* Zn3Ga5Hg2F25 (Fmm2): ML-r2SCAN+U electron effective mass 0.52 mₑ
* Sr2NF (R-3m): ML-r2SCAN+rVV10 electron effective mass 0.42 mₑ
* LaCr2AuSe2I4 (R3m): ML-r2SCAN+rVV10 electron effective mass 1.05 mₑ
* Sn3NiZn4Hf4O16 (P-1): ML-r2SCAN+U electron effective mass 1.48 mₑ
* Li4GePtO6 (C2): ML-r2SCAN electron effective mass 2.8 mₑ
* AlGe2Si2As (P3m1): ML-r2SCAN+rVV10 electron effective mass 0.31 mₑ
* C8H6F3IO6S (P-1): ML-r2SCAN electron effective mass 7.5 mₑ
* SrGa4O7 (P63/m): ML-HSE06 with spin-orbit coupling where it matters, over all directions electron effective mass 0.32 mₑ
* SnMgAsP (I212121): ML-r2SCAN electron effective mass 0.134 mₑ
* HgCs2Ge (Cmcm): ML-r2SCAN, without spin-orbit coupling, over all directions electron effective mass 0.58 mₑ
* Zn4Gd4Ba3Ge3O16 (C2/m): ML-r2SCAN electron effective mass 1.18 mₑ
* NaC2N3 (P21/c): ML-r2SCAN electron effective mass 6.4 mₑ
* MnPu2Ca2Rb4Br19 (C2/m): ML-r2SCAN+U electron effective mass 10.9 mₑ
* Zn2NaCs3Cl8 (P-3m1): ML-r2SCAN electron effective mass 0.44 mₑ
* GaCoBeO4 (P4122): ML-r2SCAN+U electron effective mass 1.76 mₑ
* PbCs4Cl6 (R-3c): ML-r2SCAN+rVV10 electron effective mass 1.98 mₑ
* Mg3Na3IO8 (R-3m): ML-r2SCAN electron effective mass 0.55 mₑ
* NpZnCsTe3 (Cmcm): ML-r2SCAN+rVV10 electron effective mass 0.42 mₑ
* Mo2SiO5 (R32): ML-r2SCAN electron effective mass 2.9 mₑ
* Li4H27C16N7O14 (P21): ML-r2SCAN+rVV10 electron effective mass 14.3 mₑ
* Rb4EuP2S8 (Ibam): ML-r2SCAN+rVV10 electron effective mass 1.54 mₑ
* Sr2Zn5Ag6P2O7 (P1): ML-r2SCAN electron effective mass 0.31 mₑ
* CaTl8O5 (R-3m), carriers: both: ML-HSE06 with spin-orbit coupling where it matters electron effective mass 0.33 mₑ
* BeGeP2 (P-1): ML-HSE06 with spin-orbit coupling where it matters, over all directions electron effective mass 0.37 mₑ
* GaK5Cs3I8Br (C2/c): ML-r2SCAN+rVV10 electron effective mass 1.04 mₑ
* Ho4B6O15 (P-43n): ML-r2SCAN electron effective mass 1.14 mₑ
* C6H20N2O8P2 (P21/c): ML-r2SCAN+rVV10 electron effective mass 1.57 mₑ
* Hg4Be3Ti3O12Se (P-43n): ML-r2SCAN electron effective mass 0.46 mₑ
* CuInHf3Ba5O14 (Pna21): ML-r2SCAN electron effective mass 6.2 mₑ
* BaPtF (R-3m): ML-r2SCAN electron effective mass 0.46 mₑ
* Li3AlBi2 (Ibam): ML-r2SCAN+rVV10 electron effective mass 0.34 mₑ
* double perovskite ZrMgLa2O6: ML-r2SCAN electron effective mass 3.1 mₑ